Output of a DFT surrogate:

formula & symmetry & system & method & remark & result \\
\hline
Sc$_{4}$InGaAg$_{15}$Pt$_{3}$Rh$_{2}$ & P$\bar{3}$m1, no. 164 & - & ML-DFT-r2SCAN & - & room-temperature resistivity 19.2 μΩ-cm \\
AuGe & P63/mmc & Au migration by the interstitial mechanism, path: the easiest & ML-r²SCAN on a learned potential's paths & - & diffusion barrier 0.20 eV \\
Zr$_{3}$Ir$_{2}$Au$_{4}$ & C2/m, no. 12 & - & ML-DFT-r2SCAN & - & shear modulus of elasticity 57 GPa \\
a-Al$_{2}$O$_{3}$–Pt$_{3}$W interface & - & - & ML-DFT-r2SCAN & a learned potential made the glass & W$_{sep}$ (unrelaxed) 1.47 J m⁻² \\
CaCdSeS & P3m1, no. 156 & substitutional chlorine impurity at the sulfur site & ML-DFT-HSE06 & further charges may be stable & charge-state transition level (0/-) referenced to the VBM 2.45 eV \\
glassy Ge$_{39}$Si$_{18}$Te$_{43}$ & - & - & ML-r²SCAN+rVV10 & a learned potential made the glass & formation energy 0.09 eV per atom \\
hexagonal GaN(11$\bar{2}$0)/orthorhombic Ba$_{2}$ZnBi$_{2}$(010) heterointerface & - & - & ML-r²SCAN+rVV10 with HSE06 band edges & - & valence band lineup (GaN measured from Ba$_{2}$ZnBi$_{2}$) -2.44 eV \\
Y2PdAgGa4 & Amm2 & (011) surface & ML-DFT-r2SCAN & - & DFT-r2SCAN OOH adsorption energy 1.74 eV \\
Tc3Ti on amorphous SiO2 & - & - & ML-DFT-r2SCAN & a learned potential made the glass; this method failed a lab check & effective work function 4.08 eV \\
Al$_{3}$Sc(111)/Nb-terminated NbB$_{2}$(0001) (aluminium diboride structure) & - & - & ML-r²SCAN+rVV10 & this method failed a lab check & work of separation 4.02 J m⁻² \\
TbZrRuIr & F-43m & (100) surface & ML-DFT-r2SCAN & - & E$_{surf}$ 2.02 J m⁻² \\
Mn in the W matrix (T = 700 K) & - & - & ML-DFT-r2SCAN & - & ΔG$_{seg}$ (bulk → GB) -0.64 eV \\
Ag$_{2}$GaAlS$_{4}$ & I$\bar{4}$, no. 82 & substitutional silicon impurity at the aluminum site & ML-DFT-HSE06 & further charges may be stable & charge-state transition level (+/0) referenced to the VBM 2.65 eV \\
Sr$_{6}$CaMgN$_{4}$Cl$_{4}$ & P321, no. 150 & - & ML-r²SCAN+D4 & - & bulk modulus B 54 GPa \\
a-Ti$_{0.6}$Zr$_{0.4}$O$_{2}$/GaAs gate stack & - & - & ML-r²SCAN with hybrid band edges & a learned potential made the glass; this method failed a lab check & ΔE$_{c}$ (Ti$_{0.6}$Zr$_{0.4}$O$_{2}$ minus GaAs) 0.82 eV \\
glassy 57.1HfO$_{2}$–28.6Al$_{2}$O$_{3}$–14.3P$_{2}$O$_{5}$ (mol%) & - & - & ML-r²SCAN with HSE06's shift & a learned potential made the glass; this method failed a lab check & estimated optical gap E$_{opt}$ from Tauc extrapolation 5.98 eV \\
glassy Bi$_{54}$Sb$_{20}$S$_{12}$Te$_{14}$ & - & - & ML-r²SCAN+rVV10 & a learned potential made the glass & formation energy -0.05 eV per atom \\
Au(001)/YVO$_{4}$(110) (zircon structure) & - & - & ML-r²SCAN+rVV10 with HSE06 band edges & - & n-type SBH 0.61 eV \\
Ba$_{2}$HgCu$_{3}$As$_{4}$ & P$\bar{4}$m2, no. 115 & - & ML-DFT-r2SCAN & - & plasma frequency 4.11 eV \\
InSnSe$_{3}$ & P$\bar{3}$1m, no. 162 & selenium vacancy (v$_{Se}$) diffusion, ion charge: -2, path: the easiest & ML-HSE06 on a learned potential's paths & - & diffusion barrier 1.21 eV \\
amorphous Al68Co32 oxide & - & - & ML-r²SCAN with HSE06's shift & a learned potential made the glass; this method failed a lab check & estimated optical gap E$_{opt}$ from Tauc extrapolation 4.15 eV \\
CuZn15Ni16O32 & P63/m & - & ML-r²SCAN+U & - & estimated bandgap 0.56 eV \\
La2Mo2N5 & P4/mmm & neutral N vacancy, N-rich & ML-DFT-r2SCAN & - & formation energy E$_{f}$ 1.10 eV \\
V$_{3}$Rh contact to ZnSe(001) & - & - & ML-DFT-r2SCAN & - & interface energy per unit area 1.20 J m⁻² \\
In$_{3}$AlP$_{4}$ & P$\bar{4}$3m, no. 215 & gold interstitial defect & an ML model of the study of a defect (r²SCAN+rVV10, against HSE06's band edges) & further charges may be stable & defect formation enthalpy at mid-gap E$_{F}$ under the growth conditions most favourable to the defect 1.85 eV \\
RhTe2 & Pnnm & - & ML-r²SCAN+rVV10 & - & bulk modulus B 97 GPa \\
CdTiO$_{2}$F$_{2}$ (310) surface & Cmcm, no. 63 & - & ML-DFT-r2SCAN & - & E$_{vac}$ − E$_{VBM}$ 7.37 eV \\
Ba4Mg2B3Ge9O15N9 & P1 & - & ML-DFT-HSE06 & - & ion-clamped dielectric constant 3.32 \\
Nb$_{2}$V$_{4}$Au$_{3}$C$_{3}$ & C2/c, no. 15 & - & ML-DFT-r2SCAN & - & estimated bandgap 0.00 eV \\
Hf$_{2}$Pd contact to Ge(001) & - & - & ML-DFT-r2SCAN & - & interface energy per unit area 0.27 J m⁻² \\
K$_{2}$Cd$_{3}$F$_{8}$ & R$\bar{3}$m, no. 166 & - & ML-DFT-HSE06 & - & ion-clamped dielectric constant 2.03 \\
Se$_{2}$O$_{3}$F$_{2}$ & P$\bar{1}$, no. 2 & missing oxygen atom, in the growth that favours it most & ML-r²SCAN+rVV10 with HSE06 band edges & further charges may be stable & defect formation energy E^f for a mid-gap Fermi level 1.14 eV \\